Approximate values: calculated results with some random noise added.

Approximate r2SCAN meta-GGA rigid work of separation for the amorphous Al2O3/crystalline W3TaN4 interface (remark: a learned potential made the glass): about 1.39 J/m².
According to approximate r2SCAN meta-GGA, the E(solute at interface) − E(solute in bulk InP) for Sb in place of As or P at the interface of In0.5Ga0.5As on InP(001) (1.43×10¹⁴ per cm²) equals -0.08 eV.
For reference, the approximate HSE06 with spin–orbit coupling VBO (Cd0.3125Mg0.6875S relative to Ge) for Cd0.3125Mg0.6875S/Ge on Ge(110) is about -2.67 eV.
Based on approximate r2SCAN meta-GGA, the migration barrier for 3D percolation for La_i diffusion in aluminum arsenide (3+ charge state) (remark: In r2SCAN a form with the displaced host atom further from the guest, or the host further rearranged, lies up to 0.2 eV below the lowest compact form) is estimated at 0.38 eV.
Q: What is the approximate HSE06 hybrid DFT E_b (energy cost of separating the pair) for neutral defects for a complex of H at an interstitial site and an O self-interstitial in α-alumina (No. 167)? A: about 2.77 eV.
We report the approximate HSE06 hybrid DFT E_b (energy cost of separating the pair) for neutral defects for a complex of F on the O site and Ge on the La site in hexagonal lanthanum oxide (No. 164) (remark: a level of F_O(0) may be missing) as about 2.10 eV.
Applied to a complex of an As antisite on the Ga site and a Ga antisite on the As site in gallium arsenide, approximate HSE06 hybrid DFT gives the E_b (energy cost of separating the pair) for neutral defects as about 2.68 eV.
